Crystal  Symmetry  System  Theory  Remark  Transition level ε(+1/0) measured from the VBM [eV]
CdZnTe2  P-4m2  Te on Cd's site  ML-r²SCAN+rVV10 with HSE06 band edges  further charges may be stable  0.4
Ga<sub>4</sub>AlSb<sub>5</sub>  R3m  tungsten substituting for aluminum  ML-hybrid DFT (HSE06)  further charges may be stable  0.4
strontium fluorochloride (SrClF)  P4/nmm  fluorine vacancy defect  ML-DD-RSH-CAM  further charges may be stable  6.8
zinc thiogallate (ZnGa<sub>2</sub>S<sub>4</sub>)  I-4  chromium substituting for zinc  ML-hybrid DFT (HSE06)  further charges may be stable  1.0
Cu3NbSe2S2  Cmm2  Cr on Nb's site  ML-hybrid DFT (HSE06)  further charges may be stable  0.0
Zn2Te3O8  C2/c  F on Te's site  ML-r²SCAN with HSE06 band edges  further charges may be stable  1.5
HgCd<sub>2</sub>Te<sub>3</sub>  Cmc2<sub>1</sub>  neodymium substituting for cadmium  ML-DD-RSH-CAM  further charges may be stable; 4f levels left out  1.3
Ag<sub>3</sub>CuS<sub>2</sub>  I4<sub>1</sub>32  calcium substituting for silver  ML-hybrid DFT (HSE06)  further charges may be stable  1.2
Y<sub>2</sub>O<sub>2</sub>(O<sub>2</sub>)  C2/m  chlorine substituting for oxygen  ML-r²SCAN with HSE06 band edges  further charges may be stable  2.2
boron monosulfide (BS)  P2/m  fluorine substituting for sulfur  ML-hybrid DFT (HSE06)  further charges may be stable  1.1
AgZnInSe3  Cm  Zr on In's site  ML-r²SCAN+rVV10 with HSE06 band edges  further charges may be stable  0.9
Mg2GaSbN4  Pmn21  interstitial H  ML-hybrid DFT (HSE06)  further charges may be stable  2.6
C<sub>9</sub>H<sub>5</sub>N<sub>3</sub>  P2<sub>1</sub>/c  silicon substituting for nitrogen  ML-hybrid DFT (HSE06)  further charges may be stable  0.7
SrMgAsF  P4/nmm  arsenic-on-fluorine antisite  ML-r²SCAN with HSE06 band edges  further charges may be stable  0.9
SrTi(AsO<sub>4</sub>)<sub>2</sub>  C2/m  arsenic-on-strontium antisite  ML-hybrid DFT (HSE06)  further charges may be stable  2.8
KNdS<sub>2</sub>  R-3m  magnesium substituting for neodymium  ML-r²SCAN+rVV10 with HSE06 band edges  further charges may be stable; 4f levels left out  0.7